Task: estimate the ML-r²SCAN result for AgN₂SnTa₄ in #187.
Answer: formation energy per atom including spin-orbit coupling -0.52 eV atom⁻¹

Task: estimate the ML-r²SCAN+rVV10 result for cubic CdSe (110) on top of Zn$_2$PN$_3$ (100).
Answer: minimum distance across the interface d$_{min}$ 2.27 Å

Task: estimate the ML-r²SCAN result for Sc$_3$Ti$_3$Zn$_3$Ga$_3$Si$_2$O$_{20}$ in P2$_1$/m, No. 11.
Answer: pressure derivative of the band gap -7 meV/GPa

Q: What does ML-r²SCAN give for Ba9Sn2Ge2O15 in P321?
A: The m$_n$* parallel to the (001) plane is 1.62 m_e.

Q: What does ML-r²SCAN give for Hf9Sb3Rh2 in P21/m?
A: The Re ε$_r$ at 633 nm wavelength is 2.8.

Task: estimate the ML-r²SCAN result for ScAl3Cu in I4mm.
Answer: calculated density 3.75 g/cm^3

Q: What does ML-r²SCAN give for ScMgRu in Cmcm, No. 63?
A: The unscreened free-carrier plasma energy ħω_p is 4.26 eV.

Q: What does ML-r²SCAN+rVV10 give for Sr$_4$Bi$_6$Se$_{13}$ in P2$_1$/m, No. 11?
A: The conduction-band effective mass along c is 1.22 m_e.

Q: What does ML-r²SCAN give for Sc2B2N3 in I4/mmm?
A: The solar absorptance α$_s$ (opaque) is 54.7 %.

Task: estimate the ML-r²SCAN result for CeZnSi$_5$Sb$_5$Pt$_5$ in P4/mmm, No. 123.
Answer: solar absorptance α$_s$ (opaque) 46.7 %

Task: estimate the ML-r²SCAN+U result for BaMnP2O7 in P-1.
Answer: ΔE to next VB (same spin) 0.009 eV

Q: What does ML-r²SCAN give for Mg$_4$Zr$_4$PdCu in Pmma, No. 51?
A: The DOS(E$_F$) is 0.65 per eV per atom.